# Learned estimates of DFT results for real and hypothetical materials

Calculations on the Al–Zn antisite pair in Al3CZn (Pm-3m) (charge: 0) with ML-r2SCAN yield a formation energy of a pair of neighbouring anti-site defects of 0.68 eV.
With ML-r2SCAN, we obtain for Al and Si on each other's sites in BiAlSi2 (P-3m1) (charge: 0) a formation energy of a pair of neighbouring anti-site defects of 0.81 eV.
Calculations on the Mg–Sr antisite pair in Mg2PtSr (Cmcm) (charge: 0) with ML-r2SCAN yield a formation energy of a pair of neighbouring anti-site defects of 1.45 eV.
Calculations on the B–Si antisite pair in BPd5Si2 (I4/mcm) (charge: 0) with ML-r2SCAN yield a formation energy of a pair of neighbouring anti-site defects of 1.05 eV.
Calculations on the Fe–Sn antisite pair in B4Fe2Sn (Immm) (charge: 0) with ML-r2SCAN yield a formation energy of a pair of neighbouring anti-site defects of 2.40 eV.
With ML-r2SCAN, we obtain for the Ce–P antisite pair in CeNaP2Se6 (P21/c) (charge: 0) a formation energy of a pair of neighbouring anti-site defects of 3.12 eV.
Calculations on the As–Sb antisite pair in As2Co2RhSb3Si4 (I-42d) (charge: 0) with ML-r2SCAN+rVV10 yield a formation energy of a pair of neighbouring anti-site defects of -0.01 eV.
Calculations on the Bi–Mo antisite pair in BiCo2Mo (Fm-3m) (charge: 0) with ML-r2SCAN yield a formation energy of a pair of neighbouring anti-site defects of 1.17 eV.
With ML-r2SCAN, we obtain for the Ga–Ti antisite pair in Ga4Ti (Cm) (charge: 0) a formation energy of a pair of neighbouring anti-site defects of 1.63 eV.
Calculations on the Mg–Ga antisite pair in GaMg5Rh6 (Cmmm) (charge: 0) with ML-r2SCAN yield a formation energy of a pair of neighbouring anti-site defects of 0.17 eV.
Calculations on the Cu–Os antisite pair in Cu3Ge4OsPm2 (P-4m2) (charge: 0) with ML-r2SCAN yield a formation energy of a pair of neighbouring anti-site defects of -0.02 eV.
With ML-r2SCAN, we obtain for the Mg–Ge antisite pair in Ba3Ge3Mg8 (Pnnm) (charge: 0) a formation energy of a pair of neighbouring anti-site defects of 0.87 eV.
Calculations on the Na–B antisite pair in BNaSe2 (P63/mmc) (charge: 0) with ML-r2SCAN yield a formation energy of a pair of neighbouring anti-site defects of 2.56 eV.
Calculations on the Ni–Si antisite pair in CaNiSi (I41md) (charge: 0) with ML-r2SCAN yield a formation energy of a pair of neighbouring anti-site defects of 1.24 eV.
Calculations on the Gd–V antisite pair in Gd3MoO30V9 (Fddd) (charge: 0) with ML-r2SCAN yield a formation energy of a pair of neighbouring anti-site defects of 3.69 eV.
With ML-r2SCAN, we obtain for the Au–N antisite pair in Au2NTi2 (P-3m1) (charge: 0) a formation energy of a pair of neighbouring anti-site defects of 4.15 eV.